Task: estimate the ML-r²SCAN+U result for InMoO₄ in P2₁/c.
Answer: Debye temperature ΘD based on the mean phonon frequency ⟨ω⟩ 694 K

Q: What does ML-r²SCAN+U give for the (01-12) surface of GeMn(SeO4)2 in P-3m1 (from the bulk band edges)?
A: The electron affinity (EA) is 5.32 eV.

Q: What does ML-r2SCAN meta-GGA give for Al₃₂Ga₂₁Cu₃Ag₁₆ in Cm?
A: The spin-orbit-corrected cohesive energy E_coh is 3.18 eV per atom.

Q: What does ML-r2SCAN meta-GGA give for La8FeRu3Au4C4 in P4/mmm?
A: The minimum Drude plasma frequency over polarization directions is 2.24 eV.

Task: estimate the ML-r2SCAN meta-GGA result for V₂Sn in I4/mmm.
Answer: imaginary part of the interband dielectric function at 1.25 eV 21.6

Task: estimate the ML-r2SCAN meta-GGA result for CaCu₂ZnAl in I4̄m2.
Answer: θD 272 K

Q: What does ML-r2SCAN meta-GGA give for NbMoW₆NO₁₇ in Pm?
A: The energy of the lowest non-ferromagnetic order relative to the ferromagnetic state is -9 meV per magnetic atom.

Task: estimate the ML-HSE06 with spin–orbit coupling result for the interface of CdSeTe (Te fraction 0.125) with CdSe grown on CdSe₀.₆₂₅Te₀.₃₇₅(110).
Answer: estimated energy gap of CdSe 1.20 eV